Machine-learning estimates, not calculations

monoclinic ZrO2, B on Zr's site next to O on Zr's site by ML-HSE06 => binding energy (positive if they attract) (Fermi level at the conduction band's bottom) 0.05 eV
monoclinic HfO2, nearest-neighbour configuration of one N atom in an interstitial position and interstitial N by ML-predicted HSE06 (remark: shallow levels aren't counted) => ε(+2/0) − E_V 2.35 eV
Hf0.5Zr0.5O2 in hafnia's polar orthorhombic form, with Hf and Zr in alternate (001) planes, Te occupying one O site adjacent to Al on the Zr sublattice by estimated HSE06 => binding energy for Al_Zr(-1) + Te_O(+6) → Al_Zr–Te_O(+5) 3.46 eV
4H-SiC, one Ag atom in place of a host Si atom immediately neighbouring the Ge-on-Si substitution by estimated HSE06 => energy lowering upon pairing, Ag_Si(-1) + Ge_Si(0) → Ag_Si–Ge_Si(-1) -0.02 eV